Machine-learning estimates, not calculations

TiAl3 (112) covered by ScGe2 (021) was studied in ML-estimated r2SCAN+rVV10, where its W_sep equals 2.3 J m⁻². Within ML-estimated r2SCAN+rVV10, TiN (100) covered by Cs (111) is found to have a W_sep of 0.3 J m⁻². Within ML-estimated r2SCAN+rVV10, Cmcm ZrGe2(001) on Fm-3m Cs2TeBr6(100) (remark: this method failed a lab check: work of separation) is found to have a W_sep of 0.4 J m⁻². Within ML-estimated r2SCAN+rVV10, I-43d Y2C3(110) on Pm-3m CsPbBr3(100) (remark: this method failed a lab check: work of separation) is found to have a W_sep of 1.3 J m⁻². Within ML-estimated r2SCAN+rVV10, NaCl (110) covered by PbTi3O7 (100) is found to have a W_sep of 0.6 J m⁻². SrZnF4 (001) covered by GaP (100) was studied in ML-estimated r2SCAN+rVV10, where its W_sep equals 1.1 J m⁻². I4/mmm VNi3(001) on P6/mmm YbSi2(11-20) was studied in ML-estimated r2SCAN+rVV10, where its W_sep equals 3.3 J m⁻². NbIr (100) covered by LaGa2 (0001) was studied in ML-estimated r2SCAN+rVV10, where its W_sep equals 3.8 J m⁻². Within ML-estimated r2SCAN+rVV10, I4/mcm Ni2B(101) on C2/c GdNbO4(110) (remark: this method failed a lab check: work of separation) is found to have a W_sep of 1.3 J m⁻². Within ML-estimated r2SCAN+rVV10, Imm2 Cu2GeTe3(010) on Im-3m K(110) is found to have a W_sep of 1.6 J m⁻². ScNi2 (111) covered by LiPb (01-12) was studied in ML-estimated r2SCAN+rVV10, where its W_sep equals 2.2 J m⁻². Fm-3m Cu(100) on Pnnm CaCl2(010) was studied in ML-estimated r2SCAN+rVV10 (remark: this method failed a lab check: work of separation), where its W_sep equals 0.5 J m⁻². ZrSi (001) covered by Cr2AlC (0001) was studied in ML-estimated r2SCAN+rVV10, where its W_sep equals 4.2 J m⁻². Pd3Sn (100) covered by V8N (100) was studied in ML-estimated r2SCAN+rVV10, where its W_sep equals 4.9 J m⁻². Within ML-estimated r2SCAN+rVV10, P63/mmc Zn(10-10) on Cmcm TiSi2(001) is found to have a W_sep of 1.7 J m⁻². Within ML-estimated r2SCAN+rVV10, RbLuS2 (0001) covered by Pt3Te4 (0001) (remark: this method failed a lab check: work of separation) is found to have a W_sep of 0.3 J m⁻². Within ML-estimated r2SCAN+rVV10, cubic NbN (100) covered by ScAl3 (110) is found to have a W_sep of 1.9 J m⁻². Cu3TaSe4 (100) covered by ZrAl3 (001) was studied in ML-estimated r2SCAN+rVV10 (remark: this method failed a lab check: work of separation), where its W_sep equals 1.3 J m⁻². Mo3B2 (110) covered by Cu (110) was studied in ML-estimated r2SCAN+rVV10, where its W_sep equals 3.9 J m⁻². AuSn (10-10) covered by Cu3Sn (100) was studied in ML-estimated r2SCAN+rVV10, where its W_sep equals 1.4 J m⁻². Within ML-estimated r2SCAN+rVV10, K2PtCl4 (001) covered by SrSe (100) is found to have a W_sep of 0.2 J m⁻². InAs (110) covered by KSnAs (10-10) was studied in ML-estimated r2SCAN+rVV10, where its W_sep equals 0.7 J m⁻². Au (111) covered by MnPt (101) was studied in ML-estimated r2SCAN+rVV10, where its W_sep equals 2.7 J m⁻². Within ML-estimated r2SCAN+rVV10, LaCuOS (001) covered by NaInSe2 (10-11) is found to have a W_sep of 1 J m⁻². Within ML-estimated r2SCAN+rVV10, FePd (101) covered by HoRh (111) is found to have a W_sep of 3.3 J m⁻². Im-3m Li(100) on Fm-3m HfO2(110) was studied in ML-estimated r2SCAN+rVV10 (remark: this method failed a lab check: work of separation), where its W_sep equals 1.6 J m⁻². hexagonal NbN (10-10) covered by Rh (100) was studied in ML-estimated r2SCAN+rVV10, where its W_sep equals 3.2 J m⁻². Sr (0001) covered by HfB2 (11-20) was studied in ML-estimated r2SCAN+rVV10, where its W_sep equals 2.2 J m⁻². a film of Ca (111) on baddeleyite-structured ZrO2 (−111) was studied in ML-estimated r2SCAN+rVV10 (remark: this method failed a lab check: a work of adhesion's change between two substrates), where its W_sep equals 1.3 J m⁻². Within ML-estimated r2SCAN+rVV10, I41md NbAs(101) on I41/amd ZrSiO4(100) (remark: this method failed a lab check: work of separation) is found to have a W_sep of 1.4 J m⁻². Within ML-estimated r2SCAN+rVV10, Ta2Ni (101) covered by Cu6Sn5 (100) is found to have a W_sep of 3.6 J m⁻². Within ML-estimated r2SCAN+rVV10, Ti2N (110) covered by MnPt (110) is found to have a W_sep of 4.1 J m⁻².